Compound & Symmetry & Theory & Vibrational Helmholtz free energy at 298 K [meV atom⁻¹] \\
\hline
FeIrS4 & #14 & ML-r2SCAN+rVV10 & 27 \\
Be4TiRu3O12 & P63/mmc & ML-r²SCAN & 72 \\
V3SbO10 & P1 & ML-r2SCAN+rVV10 & 53 \\
PbCuTe2O7 & #40 & ML-r²SCAN & 25 \\
SrAgAs & P63/mmc & ML-r²SCAN & -54 \\
Nd3HgCrS7 & #173 & ML-r²SCAN & -18 \\
Ba8HfTiIr6O24 & F222 & ML-r²SCAN & 20 \\
ErCu3O2(SO3)2Cl & #59 & ML-r²SCAN & 38 \\
Sr4MgCr3O12 & #38 & ML-r2SCAN+U & 34 \\
Nb2O3 & C2/c & ML-r²SCAN & 49 \\
BPt3 & #221 & ML-r²SCAN & -25 \\
MgIn2Te4 & I-4 & ML-r2SCAN+rVV10 & -56 \\
NiSn2Au3S3O18 & R-3m & ML-r2SCAN+U & 52 \\
KCrP2O7 & #14 & ML-r2SCAN+U & 69 \\
Ba3FeSbS7 & #1 & ML-r2SCAN+U & -27 \\
Y2Se2Te & #12 & ML-r²SCAN & -43 \\